Estimates, from a fitted model

Columns: ML-estimated hardness [gigapascals]; ML-estimated compression modulus [GPa]; ML-estimated shear modulus [GPa]; ML-estimated total thermal conductivity [W/(cm K)]
CaGeSb | 3.25 46.4 27 0.121
CdGdCuS3 | 2.28 65 28 0.0108
K3ScSi2S7 | 2.24 28.7 16 0.0111
monoclinic TaGaCo$_4$ intermetallic (No. 12) | 9.0 214 80 0.124
erbium chromium silicide (ErCrSi$_4$) | 9.3 124 90 0.065
orthorhombic GeCO$_3$ (No. 62) | 4.04 14.7 12 0.068
PtGe4 | 4.52 117 49 0.137
Al$_4$Rh intermetallic | 6.9 120 69 0.184
aluminum oxide (Al$_2$O) | 7.5 113 66 0.324
manganese zirconium oxide (MnZrO$_3$) | 6.7 162 73 0.0390
GdZrTaTiNbC$_5$ | 18.7 215 160 0.154
Rb$_4$Pr$_6$Mn$_2$Te$_9$Se$_4$ | 1.64 30.7 17 0.0085
CaInSn intermetallic | 1.86 41.3 24 0.0303
AlCu2Rh (Fm-3m) | 4.72 167 73 0.80
Ti$_2$SiC MAX phase | 5.1 178 120 0.381
palladium sulfide (Pd$_3$S$_4$) | 2.91 64 24 0.081
Mg$_2$B$_2$P$_{0.72}$Ir$_{4.92}$Ru$_{0.08}$ | 13.3 250 110 0.306
CaBr2O6 | 2.35 30.0 17 0.0196
sodium oxide (Na$_2$O$_5$) | 1.25 22.9 13 0.0209
cesium cadmium oxide (Cs$_2$CdO$_2$) | 1.77 34.0 13 0.0103
BeSiP$_2$ | 12.7 105 72 0.65
Os2B | 15.5 408 180 0.281
beryllium copper oxide (Be$_{0.85}$Cu$_{0.15}$O) | 13.7 185 120 0.185
Ti5In | 3.97 107 48 0.054